Properties predicted by machine learning for known or invented materials (not simulated directly).

ML-GW (G0W0@HSE06) gives Be4ZnTe5 (I41, No. 80) a predicted bandgap energy of 3.3 eV.
ML-HSE06 gives B2H7N (P21/c, No. 14) a predicted bandgap energy of 7.4 eV.
ML-HSE06 gives CsAgNpSe3 (Cmcm) a predicted bandgap energy of 1.7 eV.
ML-HSE06 predicts that Sc31GaO32(O2)16 (Cm, No. 8) has a predicted bandgap energy of 5.3 eV.